Estimates, from a fitted model

# ML-estimated bandgap [electron-volts]; ML-estimated polycrystalline shear modulus [GPa]; ML-estimated mean atomic volume [Å³]; ML-estimated static dielectric constant ε(0)
K7VNi3WO12 = 2.3 24 16.37 8.1
MgS2 = 3.4 39 18.75 8.9
Zn0.3Mg0.7Se = 3.6 19 24.9 7.6
BaZnSnSe4 = 2.3 16 30.2 9.9
Ba1.92Sr0.08MgSi2O7 = 6.7 41 14.97 8.8
Na3GaSe3 = 2.8 11 25.5 9.0
FePb(SeO3)3 = 2.5 24 14.51 15.8
Cd6SeO5 = 1.7 37 14.98 18.1